LaSr7Sc2 (Immm, #71) / ML-DFT (r2SCAN) / elastic stiffness constant C66: 12.1 GPa
Ba2ScGaS5 (P1, #1) / ML-r2SCAN+rVV10 / centroid of the phonon DOS: 188 cm-1
Be2AlSi3Ge2N8 (P1, #1) / ML-r2SCAN shifted to the HSE06 gap / 589 nm birefringence: 0.148
Fe3Pt4Ge (P4/mmm, #123) / ML-DFT (r2SCAN) / Debye temperature θ_D: 308 K
chalcopyrite zinc tin antimonide, Li-on-Zn substitution (Li(Zn)) / ML-hybrid DFT (HSE06) (remark: further charges may be stable) / transition level ε(0/-) measured down from the CBM: 0.53 eV
In0.75Al0.25As/In0.75Al0.25P heterojunction, coherently strained to (001)-oriented In0.625Al0.375As / ML-HSE06 + spin-orbit coupling / estimated band gap E_g of In0.75Al0.25As: 0.87 eV
Y2NiGa (Amm2, #38) / ML-DFT (r2SCAN) / visible light transmission (VLT) through a 10 nm film: 30.6 %
Ca2Sb4SO15 (P63/mcm, #193) / ML-DFT (r2SCAN) / m_h* (DOS): 8.1 m_e
Hf3PdZn3In2 (P-62m) / ML-DFT (r2SCAN) / unscreened Drude plasma frequency ħω_p: 2.59 eV
LiAuZn2Ag (I4mm) / ML-DFT (r2SCAN) / shear wave velocity: 1.54 km s⁻¹
LiIrCl6 (C2, #5) / ML-r2SCAN+rVV10 / maximum phonon gap: 36 cm-1
Ag2RbF8 (P-3m1) / ML-r2SCAN+U / in-plane (ab) electron effective mass: 7.1 m_e
aluminum titanate (010) (Cmcm)/disilicon dinitride oxide (110) (Cmc21) heterostructure / ML-r2SCAN+rVV10 with HSE06 band edges / conduction band offset of Al2TiO5 with respect to Si2N2O: -3.28 eV
AcBiO2Te (P42nm), at 300 K / ML-DFT (r2SCAN) / 50% thermal conductivity accumulation frequency: 53.4 cm-1
ZnAl2SiN4 (I-42m, #121) / ML-DFT (r2SCAN) / Poisson ratio: 0.248
ordered YAgTe1.5Se0.5 (Cm, #8), at T = 300 K / ML-r2SCAN+rVV10 / c-axis lattice thermal conductivity: 0.82 W/mK